Calculated results with some random noise added

diamond cubic Si (Fd-3m), C on Si's site next to S on Si's site by approximate HSE06 -> ε(+1/0) measured down from the conduction band edge 0.94 eV
rutile GeO2 (P42/mnm), Sb-on-Ge substitution immediately neighbouring the As-on-Ge substitution by approximate HSE06 -> energy of the +2/0 transition below the conduction band bottom -0.15 eV
alpha-Al2O3 (R-3c), Mg on Al's site next to N on O's site by approximate HSE06 (remark: Mg_Al–N_O(-2) is lower with its parts further apart) -> -1/-2 thermodynamic level below the CBM 3.88 eV
zinc-blende GaP, extra, interstitial hydrogen atom by approximate HSE06 -> transition level below conduction band (+1/-1) 0.72 eV
InGaZnO4 (P2/m), interstitial H immediately neighbouring a single Li atom replacing Zn, an ordered alloy by approximate HSE06 -> energy of the +1/0 transition below the conduction band bottom 2.8 eV
zinc-blende InP, S_P substitutional defect as a nearest neighbour of interstitial H by approximate HSE06 -> E_C − ε(+2/0) 0.28 eV
monoclinic HfO2, nearest-neighbour configuration of the N-on-O substitution and the Lu-on-Hf substitution by approximate HSE06 (remark: the host may rearrange around Lu_Hf–N_O(+4); the host may rearrange around Lu_Hf–N_O(+3)) -> +4/+3 level below the conduction band minimum 5.27 eV